Approximate values from a learned model for real and hypothetical materials (not calculations).

| Compound | Theory | n-type Schottky barrier height [eV] |
|---|---|---|
| Cd(0001) deposited on SrF2(111) (fluorite type) | ML-r2SCAN+rVV10 with HSE06 band edges | 3.25 |
| Sn(100) deposited on PbF2(111) (fluorite type) | ML-r2SCAN+rVV10 with HSE06 band edges | 2.12 |
| Cd(0001) deposited on NaTaO3(001) (orthorhombic perovskite type) | ML-r2SCAN+rVV10 with HSE06 band edges | 0.11 |
| AgMg(110) on MoO3(100) (molybdite structure) | ML-r2SCAN+rVV10 with HSE06 band edges | 0.38 |